| crystal | method | remark | ΦBn [eV] |
|---|---|---|---|
| Rh(100) (Fm-3m) on MgSb2O6(101) (P42/mnm) | ML-r2SCAN+rVV10 with HSE06 band edges | this method failed a lab check | 0.43 |
| MoN(10-10) (P63mc) on RbIO3(11-20) (R3m) | ML-r2SCAN+rVV10 with HSE06 band edges | this method failed a lab check | 1.05 |
| V2C(010) (Pbcn) on MgBr2(0001) (P-3m1) | ML-r2SCAN+rVV10 with HSE06 band edges | this method failed a lab check | 0.48 |
| P4/mmm FePt(101) on Cmc21 HfGeTe4(010) | ML-r2SCAN+rVV10 with HSE06 band edges | this method failed a lab check | 0.33 |
| SrPd2(111) (Fd-3m) on Sr2ZnN2(001) (I4/mmm) | ML-r2SCAN+rVV10 with HSE06 band edges | this method failed a lab check | 0.33 |
| Ti5Te4(100) (I4/m) on InSe(0001) (P63/mmc) | ML-r2SCAN+rVV10 with HSE06 band edges | this method failed a lab check | -0.25 |
| P63/mmc ScTe(10-11) on Fd-3m C(110), fit 2 | ML-r2SCAN+rVV10 with HSE06 band edges | this method failed a lab check | 4.20 |
| LiZn(100) (Fd-3m) on ZrSe3(001) (P21/m) | ML-r2SCAN+rVV10 with HSE06 band edges | this method failed a lab check | 0.16 |
| P63/mmc Pr(0001) on P2/c Lu2WO6(001) | ML-r2SCAN+rVV10 with HSE06 band edges | this method failed a lab check; 4f levels left out | 0.49 |
| Pd(111) (Fm-3m) on Y2SiO5(20-1) (C2/c) | ML-r2SCAN+rVV10 with HSE06 band edges | this method failed a lab check | 3.37 |
| NdPt2(111) (Fd-3m) on RuAl2(001) (Fddd) | ML-r2SCAN+rVV10 with HSE06 band edges | this method failed a lab check; 4f levels left out | 0.92 |
| P63/mmc V2AlC(0001) on F-43m GaSb(110) | ML-r2SCAN+rVV10 with HSE06 band edges | this method failed a lab check | 0.30 |
| Ti3Al(10-10) (P63/mmc) on AlF3(0001) (R-3c) | ML-r2SCAN+rVV10 with HSE06 band edges | this method failed a lab check | 2.93 |
| P42/mnm IrO2(100) on P-3m1 CaMg2Bi2(0001) | ML-r2SCAN+rVV10 with HSE06 band edges | this method failed a lab check | 0.83 |
| Ti5Si4(100) (P41212) on TeO2(110) (P41212) | ML-r2SCAN+rVV10 with HSE06 band edges | this method failed a lab check | 1.72 |
| Cr2AlC(10-10) (P63/mmc) on AlN(0001)A (P63mc) | ML-r2SCAN+rVV10 with HSE06 band edges | this method failed a lab check | 2.58 |
| TaRu(110) (P4/mmm) on TlSbTe2(0001) (R-3m) | ML-r2SCAN+rVV10 with HSE06 band edges | this method failed a lab check | -0.23 |
| NiSb(10-10) (P63/mmc) on WS2(0001) (P63/mmc) | ML-r2SCAN+rVV10 with HSE06 band edges | this method failed a lab check | 0.83 |
| P63/mmc PtSn(10-11) on C2/c MgGeO3(110) | ML-r2SCAN+rVV10 with HSE06 band edges | this method failed a lab check | 0.75 |
| Nb2Se(100) (C2/m) on AgGaSe2(110) (I-42d) | ML-r2SCAN+rVV10 with HSE06 band edges | this method failed a lab check | 0.23 |
| Ti3AlC(100) (Pm-3m) on CaAl4O7(100) (C2/c) | ML-r2SCAN+rVV10 with HSE06 band edges | this method failed a lab check | 1.20 |
| Ni3Sn4(20-1) (C2/m) on Ge(110) (Fd-3m), fit 2 | ML-r2SCAN+rVV10 with HSE06 band edges | this method failed a lab check | 0.72 |
| PtSe2(0001) (P-3m1) on BaSnO3(110) (Pm-3m), fit 2 | ML-r2SCAN+rVV10 with HSE06 band edges | this method failed a lab check | -0.04 |
| TiB2(0001) (P6/mmm) on K2Te(110) (Fm-3m) | ML-r2SCAN+rVV10 with HSE06 band edges | this method failed a lab check | 0.54 |